Estimated by a model fitted to DFT

[surrogate r²SCAN+rVV10] Fddd TiSi2(010) on Fm-3m Li2O(111) (remark: this method failed a lab check: work of separation): work of separation = 0.4 J/m²
[surrogate r²SCAN+rVV10] Sr(111)/TiC(001) (rock salt type) interface (remark: this method has passed no lab check, and failed one on pairs that react): work of separation = 1.4 J/m²
[surrogate r²SCAN+rVV10] YNiSb(110) [F-43m] deposited on Rb2Te(110) [Fm-3m]: work of separation = 0.8 J/m²
[surrogate r²SCAN+rVV10] Cu(111) [Fm-3m] deposited on ScPdSb(100) [F-43m] (remark: this method failed a lab check: work of separation): work of separation = 1.9 J/m²
[surrogate r²SCAN+rVV10] Ti5Te4(110) [I4/m] deposited on TmMg(100) [Pm-3m]: work of separation = 1.8 J/m²
[surrogate r²SCAN+rVV10] LaSe(100) [Fm-3m] deposited on NaYS2(10-14) [R-3m] (remark: this method failed a lab check: work of separation): work of separation = 0.6 J/m²
[surrogate r²SCAN+rVV10] Ni3Si(111) [Pm-3m] deposited on CaMg2Sb2(0001) [P-3m1] (remark: this method failed a lab check: work of separation): work of separation = 1.8 J/m²
[surrogate r²SCAN+rVV10] Ba(110)/Hf-ended HfB2(0001) (aluminium diboride type) interface (remark: this method has passed no lab check, and failed one on pairs that react): work of separation = 1.8 J/m²
[surrogate r²SCAN+rVV10] I4/mmm Y2BiO2(103) on Pnma LaYO3(100) (remark: this method failed a lab check: work of separation): work of separation = 1.3 J/m²
[surrogate r²SCAN+rVV10] Fm-3m Cs2TeBr6(100) on I-4 Cu2ZnSnS4(001): work of separation = 0.3 J/m²
[surrogate r²SCAN+rVV10] LaH2(111) [Fm-3m] deposited on NiGe(001) [Pnma]: work of separation = 2 J/m²
[surrogate r²SCAN+rVV10] Bi2MoO6(100) [Pca21] deposited on LiF(100) [Fm-3m]: work of separation = 0.5 J/m²
[surrogate r²SCAN+rVV10] Ir(001)/IrO2(100) (rutile type) interface (remark: this method has passed no lab check, and failed one on pairs that react): work of separation = 3.5 J/m²
[surrogate r²SCAN+rVV10] Mo2N(001) [I41/amd] deposited on PdP2O6(010) [Pmna] (remark: this method failed a lab check: work of separation): work of separation = 1.6 J/m²
[surrogate r²SCAN+rVV10] GeO2(10-10) [P3121] deposited on Rb2Se(111) [Fm-3m]: work of separation = 0.9 J/m²
[surrogate r²SCAN+rVV10] Ta5Ge3(110) [I4/mcm] deposited on CoSi2(111) [Fm-3m]: work of separation = 3.6 J/m²
[surrogate r²SCAN+rVV10] Rh(111) [Fm-3m] deposited on NiMnSb(100) [F-43m]: work of separation = 3.9 J/m²
[surrogate r²SCAN+rVV10] P21/c Pd7Se2(10-1) on Cmcm YGe(001): work of separation = 3.1 J/m²
[surrogate r²SCAN+rVV10] TiAl(101) [P4/mmm] deposited on ScPdSb(110) [F-43m] (remark: this method failed a lab check: work of separation): work of separation = 2.5 J/m²
[surrogate r²SCAN+rVV10] Fd-3m LaRu2(110) on I4/m Ga2Te5(101) (remark: this method failed a lab check: work of separation): work of separation = 2.7 J/m²
[surrogate r²SCAN+rVV10] WC(10-10) [P-6m2] deposited on MgBr2(0001) [P-3m1] (remark: this method failed a lab check: work of separation): work of separation = 0.3 J/m²
[surrogate r²SCAN+rVV10] YbHg(100) [Pm-3m] deposited on HfSi(210) [Pnma]: work of separation = 2.1 J/m²
[surrogate r²SCAN+rVV10] RbNdSe2(10-14) [R-3m] deposited on HfSiO4(101) [I41/amd]: work of separation = 1.1 J/m²
[surrogate r²SCAN+rVV10] Nb3Te4(10-10) [P63/m] deposited on MnS(100) [Fm-3m] (remark: this method failed a lab check: work of separation): work of separation = 1 J/m²